Estimates for ideal, clean interfaces

Lu (0001) [P6_3/mmc] on a Ti5Si3 (0001) [P6_3/mcm] substrate was studied in surrogate r²SCAN+rVV10, where its separation work equals 3.02 J/m².
Within surrogate r²SCAN+rVV10, TiSb2 (110) [I4/mcm] on an AgBr (100) [Fm-3m] substrate (remark: this method failed a lab check: work of separation) is found to have a separation work of 1.14 J/m².
TaN (10-10) [P-6m2] on a NiSi (111) [Pnma] substrate was studied in surrogate r²SCAN+rVV10, where its separation work equals 2.2 J/m².
Within surrogate r²SCAN+rVV10, the Na (110)–PbWO4 (001) interface (remark: this method failed a lab check: a work of adhesion's change between two substrates) is found to have an ideal work of separation (W_sep) of 0.8 J/m².
Pd3S (001) [Cmcm] on a Ti5Si3 (10-11) [P6_3/mcm] substrate was studied in surrogate r²SCAN+rVV10, where its separation work equals 4.28 J/m².
PtSe2 (0001) [P-3m1] on a Mn2Au (001) [I4/mmm] substrate was studied in surrogate r²SCAN+rVV10, where its separation work equals 1.75 J/m².
Within surrogate r²SCAN+rVV10, Fd-3m YRh2(111) on I4/mcm Hf2Ge(112) is found to have a separation work of 4.65 J/m².
Within surrogate r²SCAN+rVV10, I4/mcm Ir3Si(101) on Cmcm BaPd(010) is found to have a separation work of 2.04 J/m².
ZnS (110) [F-43m] on a NaCl (110) [Fm-3m] substrate was studied in surrogate r²SCAN+rVV10, where its separation work equals 0.76 J/m².
Ga(010) on LaAlO3(11−20) (rhombohedral perovskite structure) was studied in surrogate r²SCAN+rVV10 (remark: this method failed a lab check: a work of adhesion's change between two substrates), where its ideal work of separation (W_sep) equals 1.02 J/m².
Within surrogate r²SCAN+rVV10, NbSe3 (001) [P2_1/m] on a Rb2PtCl6 (100) [Fm-3m] substrate (remark: this method failed a lab check: work of separation) is found to have a separation work of 0.18 J/m².
the Ce (001)–YAlO3 (100) interface was studied in surrogate r²SCAN+rVV10 (remark: this method failed a lab check: a work of adhesion's change between two substrates), where its ideal work of separation (W_sep) equals 1.62 J/m².
Pm-3m MgPd(110) on Fm-3m ErSb(100) was studied in surrogate r²SCAN+rVV10, where its separation work equals 1.57 J/m².
Within surrogate r²SCAN+rVV10, Cmc21 HfGeTe4(010) on Fm-3m SrCl2(110) is found to have a separation work of 0.16 J/m².
Mo3Ge (100) [Pm-3n] on a HfO2 (001) [Pbca] substrate was studied in surrogate r²SCAN+rVV10 (remark: this method failed a lab check: work of separation), where its separation work equals 2.26 J/m².
Within surrogate r²SCAN+rVV10, Ru(0001) on VSi2(11−21) (C40 structure) (remark: this method has passed no lab check, and failed one on pairs that react) is found to have an ideal work of separation (W_sep) of 4.84 J/m².